CaTa2F12 (C2) by ML-r2SCAN+rVV10 => κ$_{min}$ 0.511 W/m·K
SiF4 (I-43m) by ML-r2SCAN+rVV10 => κ$_{min}$ 0.524 W/m·K
cubic Ca$_{3}$Mn$_{4}$Si$_{3}$O$_{12}$Se (P$\bar{4}$3n) by ML-r2SCAN+U => κ$_{min}$ 1.08 W/m·K
orthorhombic Pr$_{2}$AuP$_{3}$ (Pnma) by ML-r2SCAN (remark: probably metallic, and in good metals electrons carry most of the heat) => κ$_{min}$ 0.642 W/m·K
monoclinic BaS$_{3}$O$_{10}$ (P2$_{1}$/c) by ML-r2SCAN => κ$_{min}$ 0.705 W/m·K
Mg2Nb12InSi3C6 (Pmmn) by ML-r2SCAN (remark: probably metallic, and in good metals electrons carry most of the heat) => κ$_{min}$ 1.31 W/m·K
Y2MnPd3Si4 (P-4m2) by ML-r2SCAN (remark: probably metallic, and in good metals electrons carry most of the heat) => κ$_{min}$ 0.98 W/m·K
orthorhombic Zr$_{4}$Si$_{7}$B$_{5}$Mo$_{2}$ (C222) by ML-r2SCAN (remark: probably metallic, and in good metals electrons carry most of the heat) => κ$_{min}$ 1.84 W/m·K
trigonal BaSm$_{4}$EuSe$_{2}$O$_{10}$ (P$\bar{3}$m1) by ML-r2SCAN => κ$_{min}$ 0.88 W/m·K
Ba4AuTe (No. 63) by ML-r2SCAN (remark: probably metallic, and in good metals electrons carry most of the heat) => κ$_{min}$ 0.200 W/m·K
orthorhombic Ca$_{3}$RuN$_{3}$ (Cmcm) by ML-r2SCAN => κ$_{min}$ 1.23 W/m·K
cubic Mg$_{6}$HfS$_{8}$ (Fm$\bar{3}$m) by ML-r2SCAN => κ$_{min}$ 1.06 W/m·K
orthorhombic Ca$_{2}$PtPdGa (Imm2) by ML-r2SCAN (remark: probably metallic, and in good metals electrons carry most of the heat) => κ$_{min}$ 0.619 W/m·K
tetragonal Ce$_{2}$Ti$_{2}$O$_{5}$S$_{2}$ (I4/mmm) by ML-r2SCAN (remark: probably metallic, and in good metals electrons carry most of the heat) => κ$_{min}$ 1.19 W/m·K
rhombohedral MgMnIn$_{4}$Te$_{8}$ (R3m) by ML-r2SCAN+rVV10 => κ$_{min}$ 0.360 W/m·K
monoclinic Zr$_{4}$Mg$_{5}$Pd$_{2}$ (P2/m) by ML-r2SCAN (remark: probably metallic, and in good metals electrons carry most of the heat) => κ$_{min}$ 0.685 W/m·K
CaPd5Bi2 (I4/mmm) by ML-r2SCAN (remark: probably metallic, and in good metals electrons carry most of the heat) => κ$_{min}$ 0.492 W/m·K
orthorhombic SrYMn$_{2}$Ge$_{2}$ (Imma) by ML-r2SCAN (remark: probably metallic, and in good metals electrons carry most of the heat) => κ$_{min}$ 0.736 W/m·K
Gd2C2O7 (C2/m) by ML-r2SCAN => κ$_{min}$ 1.12 W/m·K
cubic FeRu$_{3}$C (Pm$\bar{3}$m) by ML-r2SCAN (remark: probably metallic, and in good metals electrons carry most of the heat) => κ$_{min}$ 1.54 W/m·K
triclinic Ga$_{13}$Al$_{3}$ (P1) by ML-r2SCAN (remark: probably metallic, and in good metals electrons carry most of the heat) => κ$_{min}$ 0.593 W/m·K
monoclinic Sc$_{4}$CoRuGa$_{2}$ (Pm) by ML-r2SCAN (remark: probably metallic, and in good metals electrons carry most of the heat) => κ$_{min}$ 0.84 W/m·K
Mn21In2La6 (Fm-3m) by ML-r2SCAN (remark: probably metallic, and in good metals electrons carry most of the heat) => κ$_{min}$ 0.662 W/m·K
W3Rh (P4/mmm) by ML-r2SCAN (remark: probably metallic, and in good metals electrons carry most of the heat) => κ$_{min}$ 0.99 W/m·K
orthorhombic copper hydroxyfluoride (Pnma) by ML-r2SCAN => κ$_{min}$ 1.32 W/m·K
orthorhombic LaYCo$_{2}$Al$_{4}$ (Amm2) by ML-r2SCAN (remark: probably metallic, and in good metals electrons carry most of the heat) => κ$_{min}$ 0.91 W/m·K
Na2UF6 (No. 189) by ML-r2SCAN+U => κ$_{min}$ 0.90 W/m·K
cubic Ta$_{6}$SnGe (Pm$\bar{3}$) by ML-r2SCAN (remark: probably metallic, and in good metals electrons carry most of the heat) => κ$_{min}$ 0.669 W/m·K
monoclinic CuCa(SO$_{4}$)$_{2}$ (P2$_{1}$/c) by ML-r2SCAN => κ$_{min}$ 1.24 W/m·K
BiY2Sb2 (P4/mbm) by ML-r2SCAN+rVV10 (remark: probably metallic, and in good metals electrons carry most of the heat) => κ$_{min}$ 0.437 W/m·K
FrCrTe2 (No. 160) by ML-r2SCAN => κ$_{min}$ 0.350 W/m·K
rhombohedral Ca$_{2}$NiRhSi$_{4}$ (R$\bar{3}$) by ML-r2SCAN (remark: probably metallic, and in good metals electrons carry most of the heat) => κ$_{min}$ 1.10 W/m·K